According to ML-r2SCAN, Sr3PtZrSe3S3 (Cc) has a predicted energy band gap of 1.46 eV.
At the ML-r2SCAN level, Sr2ZnTeSe5 (Cmc21) shows a predicted energy band gap of 0.53 eV.
At the ML-r2SCAN level, SrBiTi2O6 (Fm-3m) shows a predicted energy band gap of 0.00 eV.
At the ML-r2SCAN level, orthorhombic Sn3AlZr2 (Amm2) shows a predicted energy band gap of 0.00 eV.